Values estimated by a neural network for known or invented materials (not first-principles results):

Within ML-r²SCAN+rVV10 with HSE06 band edges, the Sc(0001)–Al₂O₃(112̄0) (corundum structure) interface is found to have an electron barrier of 2.6 eV.

Magnesium-site gallium in MgCd₂Te₃ [Cc, No. 9] was studied in ML-r²SCAN+rVV10 with HSE06 band edges (remark: further charges may be stable), where its transition level above valence band (+1/0) equals 1.9 eV.

Cd3ZnTe4 [I-42m] was studied in ML-r²SCAN, averaged at 300 K, over all directions, where its mean hole mass equals 0.6 mₑ.

Within ML-r2SCAN meta-GGA, CuInUS4 [Imma] (at 300 K) is found to have an isotopically pure lattice thermal conductivity of 3.0 W/(m K).

Within ML-HSE06 hybrid DFT, Mg₂Au₂Se₂S₃ [P3̄m1, No. 164] is found to have a predicted band gap of 1.2 eV.

Within ML-r2SCAN meta-GGA, a (112̄2) slab of HgGaI [P3m1, No. 156] is found to have an adsorption energy of H by r2SCAN of 0.5 eV.

Ba₅Sb₄(001) [Cmce] deposited on TiRu(100) [Pm3̄m] was studied in ML-r²SCAN+rVV10 (remark: this method failed a lab check), where its work of separation equals 1.8 J/m².

Within ML-r2SCAN meta-GGA, CaPb₃O₄ [P6̄2c, No. 190] is found to have a formation energy of -1.7 eV per atom.

Within ML-r²SCAN+rVV10, amorphous Sn38Ga20S25Te17 (remark: a learned potential made the glass) is found to have a formation energy of -0.2 eV/atom.

Within ML-r2SCAN meta-GGA, KLiPu2O4 [Cmcm] is found to have an electron effective mass of 2.2 electron masses.

A (112̄0) slab of Mg₃Pt₅B [P6̄2m, No. 189] was studied in ML-RPBE, where its adsorption energy of Cl by RPBE equals -1.5 eV.

Within ML-r²SCAN+rVV10, a-B₇₀Fe₃₀ (mass density 2.094 g cm⁻³) (remark: a learned potential made the glass) is found to have a Young's modulus of 247 GPa.

Na₄Be₂SnSi₆O₁₈·2H₂O [C2/c, No. 15] was studied in ML-r2SCAN meta-GGA, where its static dielectric constant equals 5.8.

amorphous Hf72Lu18Si10 oxide was studied in ML-r²SCAN+rVV10 (remark: a learned potential made the glass), where its formation energy equals -3.7 eV/atom.

Within ML-r²SCAN+rVV10, BiIrS [P2₁3, No. 198] is found to have a mean lattice thermal conductivity with one isotope of each element at 300 K by the Boltzmann equation in r2SCAN of 19 W/(m K).

K₂Sr₂InS₂ [Ama2, No. 40] was studied in ML-optB86b-vdW, where its formation energy equals -1.2 eV per atom.

a-S₄₃Te₃₇Si₂₀ was studied in ML-r²SCAN+rVV10 (remark: a learned potential made the glass), where its density equals 3.5 g/cm³.

the PbTiO₃/BaTiO₃ interface, coherently strained to (001)-oriented SrTiO₃ was studied in an ML model of a dielectric-dependent hybrid with spin–orbit coupling (remark: this method failed a lab check), where its electron barrier from the first layer into the second equals -0.1 eV.

Within ML-r²SCAN with HSE06 band edges, B on Si's site in Ag2HgSiS4 [Pmn21] (in the growth that favours it most) (remark: further charges may be stable) is found to have a formation energy with Fermi level in mid gap of 0.5 eV.

Within ML-r²SCAN+rVV10 with HSE06 band edges, CaSnF₆(011̄2) [R3̄]/TiO₂(110) [P4₂/mnm] is found to have a valence offset (film less substrate) of -3.2 eV.

Within ML-r2SCAN meta-GGA, Rb3Np3GeAu3S13 [P21] is found to have an electronic permittivity of 6.1.

Within ML-HSE06 with spin–orbit coupling, the Zn₀.₆₂₅Cd₀.₃₇₅Se/InAs₀.₁₂₅P₀.₈₇₅ interface, coherently strained to (001)-oriented Zn₀.₀₃Cd₀.₉₇S (remark: this method failed a lab check) is found to have an electron barrier from the first layer into the second of -0.1 eV.

the CaSnO₃/BaHf₀.₇₅Sn₀.₂₅O₃ interface, coherently strained to (001)-oriented PbHfO₃ was studied in an ML model of a dielectric-dependent hybrid with spin–orbit coupling (remark: this method failed a lab check), where its hole barrier from the first layer into the second equals -0.2 eV.

Within ML-r2SCAN meta-GGA, Mg2Be3Hg3S4O4 [P-1] is found to have a mean lattice thermal conductivity with one isotope of each element at 300 K by the Boltzmann equation in r2SCAN of 1.6 W/(m K).